Surrogate-model predictions

## NiAl(110) on top of Ta₂Si(101)
ML-estimated r2SCAN+rVV10 results
remark: this method has passed no lab check, and failed one on pairs that react
W_sep: 3.6 J/m²

## ZrN(100)/NbP(001) stack
ML-estimated r2SCAN+rVV10 results
W_sep: 5.1 J/m²

## I4/mcm Zr2Si(001) on Fm-3m NdTe(100)
ML-estimated r2SCAN+rVV10 results
W_sep: 2 J/m²

## TiH₂(101)/Ti₃Se₄(101̄0) stack
ML-estimated r2SCAN+rVV10 results
W_sep: 1.3 J/m²

## cubic SrZrO₃(110)/Bi₂MgO₆(110) stack
ML-estimated r2SCAN+rVV10 results
W_sep: 1.8 J/m²

## Ca(100)/Ba₃As₂O₈(011̄2) stack
ML-estimated r2SCAN+rVV10 results
remark: this method failed a lab check: work of separation
W_sep: 0.9 J/m²

## NbAs(101)/AuSn(101̄0) stack
ML-estimated r2SCAN+rVV10 results
W_sep: 1.8 J/m²

## Fm-3m VH2(110) on C2/m Al2O3(100)
ML-estimated r2SCAN+rVV10 results
remark: this method failed a lab check: work of separation
W_sep: 1.2 J/m²

## LaSb(100)/MoC(101̄0) stack
ML-estimated r2SCAN+rVV10 results
W_sep: 1.8 J/m²

## Fe(100)/Ca₄Al₆O₁₃(100) stack
ML-estimated r2SCAN+rVV10 results
remark: this method failed a lab check: work of separation
W_sep: 0.8 J/m²

## Ba(110) on top of YF₃(010)
ML-estimated r2SCAN+rVV10 results
remark: this method failed a lab check: a work of adhesion's change between two substrates
W_sep: 0.5 J/m²

## WP₂(010)/tetragonal ZrO₂(001) stack
ML-estimated r2SCAN+rVV10 results
remark: this method failed a lab check: work of separation
W_sep: 0.7 J/m²

## TbPO₄(100)/hexagonal MoTe₂(0001) stack
ML-estimated r2SCAN+rVV10 results
W_sep: 0.3 J/m²

## LiTl(100)/Si₃Ge(110) [diamond structure (100)] stack
ML-estimated r2SCAN+rVV10 results
remark: this method failed a lab check: work of separation
W_sep: 1.6 J/m²

## SmRh(111)/Ti₂O(101̄0) stack
ML-estimated r2SCAN+rVV10 results
W_sep: 4 J/m²

## Sr(111) on top of Li₂O(110)
ML-estimated r2SCAN+rVV10 results
remark: this method failed a lab check: a work of adhesion's change between two substrates
W_sep: 0.6 J/m²

## Cr₃Si(110)/KAs(001) stack
ML-estimated r2SCAN+rVV10 results
remark: this method failed a lab check: work of separation
W_sep: 1.7 J/m²

## Pnnm CrB4(001) on Im-3m Ta(100)
ML-estimated r2SCAN+rVV10 results
W_sep: 4.8 J/m²

## P6/mmm TaB2(10-11) on Pm-3m ErMg(110)
ML-estimated r2SCAN+rVV10 results
W_sep: 2.9 J/m²

## HoHg(111)/CaCd₂Sb₂(0001) stack
ML-estimated r2SCAN+rVV10 results
remark: this method failed a lab check: work of separation
W_sep: 1.7 J/m²

## NiF₂(100)/CuRhO₂(101̄4) stack
ML-estimated r2SCAN+rVV10 results
W_sep: 1.5 J/m²

## Pt(001) on top of Sn-terminated Zr₂SnC(0001)
ML-estimated r2SCAN+rVV10 results
remark: this method has passed no lab check, and failed one on pairs that react
W_sep: 4.2 J/m²

## I4/mmm TiAl3(101) on Cc Cu2SiS3(010)
ML-estimated r2SCAN+rVV10 results
remark: this method failed a lab check: work of separation
W_sep: 2 J/m²

## P63/mmc PtSb(10-11) on P4132 Nb3Al2C(110)
ML-estimated r2SCAN+rVV10 results
W_sep: 3.5 J/m²